MgS (magnesium monosulfide) [#186], (112̄0)-oriented surface, from the bulk band edges by ML-hybrid DFT (HSE06) -> E_vac − E_VBM 7.23 eV
spinel nickel cobalt sulphide by ML-DFT (r2SCAN) -> ρ(300 K) 47 μΩ cm